Machine-learning estimates (not first-principles results)

Calculations on (Ga,Ho)O_x-inserted amorphous SiO2/HfO2 (inserted cations: 50% Ga, 50% Ho) with ML-r2SCAN (remark: a learned potential made the glass; this method failed a lab check; the HfO2 is largely crystalline) yield a V_t shift of -0.146 V. With ML-r²SCAN+rVV10, we obtain for Sr2Bi10O17 in P1 a ΔH_f of -1.59 eV atom⁻¹. With ML-HSE06, we obtain for rhombohedral ScAuO in R-3m an estimated E_g of 0.00 eV. Calculations on a film of GeS (100) [Pnma] on ScAl3N4 (010) [Cm] [wurtzite (11-20)] with ML-r²SCAN+rVV10 with HSE06 band edges yield a valence band offset (GeS relative to ScAl3N4) of 1.85 eV. With an ML model of the study of a defect (r²SCAN, against HSE06's band edges), we obtain for nickel substituting for indium (Ni_In) in orthorhombic InAlN2 in Pna2_1 (remark: further charges may be stable) an E_f(defect) at E_F = (E_V + E_C)/2 for the most favorable chemical potentials of 2.74 eV. Calculations on the TiCu2Al/ZnO (0001) interface with ML-r²SCAN with HSE06 band edges (remark: this method failed a lab check) yield an electron Schottky barrier of -0.80 eV. Calculations on Ce(001) on ZrSiO4(101) (zircon structure) with ML-r²SCAN+rVV10 with HSE06 band edges yield an electron Schottky barrier of 1.68 eV. Calculations on the interface of HgxZn1−xTe (x = 0.6875) with MgTe on a (001) CdTe substrate with ML-HSE06 with spin–orbit coupling (remark: this method failed a lab check) yield a valence band offset (Hg0.6875Zn0.3125Te relative to MgTe) of 1.05 eV. With ML-PBEsol, we obtain for tetragonal Sc2Pd9In in P4/mmm a bulk elastic modulus of 170 GPa. Calculations on tetragonal MnCu5SnIr6Pd3 in P4mm with ML-r2SCAN yield a ΔH_f of -0.09 eV atom⁻¹. Calculations on monoclinic Mg2SnTa2O8 in C2/c with ML-r2SCAN (remark: without LO-TO splitting) yield a highest phonon wavenumber at q = 0 (without LO–TO splitting) of 858 cm-1. With ML-r2SCAN, we obtain for the (001) surface of Tl2AgSn6P9O36 in C2/m (from the bulk band edges) an IP of 6.82 eV.